compound  space group  theory  refractive index n (λ = 589 nm)
monoclinic Li₅InO₄  P2/m, monoclinic  ML-r2SCAN shifted to the HSE06 gap  1.78
triclinic C₂₄H₂₀I₈N₂  P1̄, triclinic  ML-r2SCAN+rVV10 shifted to the HSE06 gap  2.36
NaSr2TlH12Pt2  Cc  ML-r2SCAN shifted to the HSE06 gap  2.47
monoclinic LaCoAsO₆  C2, monoclinic  ML-r2SCAN+U shifted to the HSE06 gap  2.30
orthorhombic Sn₂OHF  Cmme, orthorhombic  ML-r2SCAN shifted to the HSE06 gap  2.40
tetragonal potassium hexabromoosmate  I4/mmm, tetragonal  ML-r2SCAN+rVV10 shifted to the HSE06 gap  2.30
InGa2BiO6  C2/c  an ML model of an independent-particle absorption spectrum (r2SCAN, shifted to HSE06's gap)  2.12
trigonal KYMo₃O₈  P3m1, trigonal  ML-r2SCAN+U shifted to the HSE06 gap  2.51